Estimates from a network trained on simulations for materials that may not exist:

formula & symmetry & functional & stiffness coefficient c12 [GPa] \\
\hline
MnPt6Au & P4/mmm & ML-DFT (r2SCAN) & 200 \\
Co2ZnGa3 & P4/mmm & ML-DFT (r2SCAN) & 107 \\
Sr3La4Bi3O10 & I4/mmm & ML-DFT (r2SCAN) & 67 \\
P2Se5 & Fdd2 & ML-r2SCAN+rVV10 & 6 \\
layered perovskite Li2La2Ti3O10 & - & ML-DFT (r2SCAN) & 87 \\
PrBi2O4I & P4/mmm & ML-DFT (r2SCAN) & 77 \\
Mn2CrF11 & C2 & ML-r2SCAN+U & 21 \\
GdZn3O4 & P-3m1 & ML-DFT (r2SCAN) & 112 \\
Hf2Si & I4/mcm & ML-DFT (r2SCAN) & 74 \\
BGaS2 & P6_3/mmc & ML-DFT (r2SCAN) & 33 \\
Sc3AgZn2 & P-3m1 & ML-DFT (r2SCAN) & 57 \\
MgFe2AsN & Cmcm & ML-DFT (r2SCAN) & 69 \\
LaHfNi2Zn2 & P-3m1 & ML-DFT (r2SCAN) & 96 \\
Ca3FeSn3Ge2 & P-62m & ML-DFT (r2SCAN) & 33 \\
YNiSb2 & P4/nmm & ML-DFT (r2SCAN) & 58 \\
Mg2PtNi & Cm & ML-DFT (r2SCAN) & 85 \\
Li2HgGeSeS3 & Cm & ML-DFT (r2SCAN) & 22 \\
Na3Sb & P63/mmc & ML-r2SCAN+rVV10 & 14 \\
Mg2Co3Ge & Cmmm & ML-DFT (r2SCAN) & 24 \\
YCu2Ga4 & I4/mmm & ML-DFT (r2SCAN) & 71 \\
Hf4GaGeO2 & P-6m2 & ML-DFT (r2SCAN) & 118 \\
Ba3YAl8 & R3m & ML-DFT (r2SCAN) & 25 \\
PaBi & Pm-3m & ML-r2SCAN+rVV10 & 60 \\
BaLa2Zr6Ga5Pt & R3m & ML-DFT (r2SCAN) & 54 \\